{"formula": "LaAlF6", "sg": "R-3", "xc": "ML-HSE06", "electronic part of the relative permittivity (εel)": 2.12}
{"formula": "monoclinic Li2Sn3O7 (lithium tin oxide)", "sg": "#11", "case": "at 300 K", "xc": "ML-r2SCAN", "kL (no isotope scattering) [W/m-K]": 7.3}
{"formula": "CaY2Ag2O5", "sg": "P21/c", "xc": "ML-r2SCAN", "average linear thermal expansivity at room temperature [ppm/K]": 5.8}
{"formula": "ScGa on AlGaSb2(110)", "xc": "ML-r2SCAN", "specific interface energy γi [J m-2]": 0.29}
{"formula": "Hf dissolved in Ni at 550 K", "xc": "ML-r2SCAN", "intergranular segregation free energy [eV]": -0.90}
{"formula": "monoclinic La3Pd2Au4ClF14", "sg": "#8", "xc": "ML-HSE06 with spin-orbit coupling where it matters, averaged at 300 K", "⟨mh*⟩ (HSE06) [m₀]": 2.03}
{"formula": "ZrBi on ZnSe(001)", "xc": "ML-r2SCAN with HSE06 band edges", "remark": "this method failed a lab check", "electron Schottky barrier [eV]": 0.70}
{"formula": "monolayer ZrSe2 on Ir(110)", "xc": "ML-r2SCAN+rVV10", "unrelaxed work of separation W_sep [J m-2]": 1.85}
{"formula": "tetragonal MnFe2S4 (manganese iron sulfide)", "sg": "#82", "xc": "ML-r2SCAN", "electronic part of the relative permittivity (εel)": 7.79}
{"formula": "rhombohedral InGaAsP", "sg": "#160", "xc": "ML-r2SCAN", "average linear thermal expansivity at room temperature [ppm/K]": 6.0}
{"formula": "amorphous Si0.87Mg0.13O1.87", "xc": "ML-r2SCAN", "remark": "a learned potential made the glass", "predicted electronic band gap taking tail states into account [eV]": 4.72}
{"formula": "Fm-3m LiF(100) on Imma GeIn3(100)", "xc": "ML-r2SCAN+rVV10", "remark": "this method failed a lab check", "separation work [J m-2]": 0.25}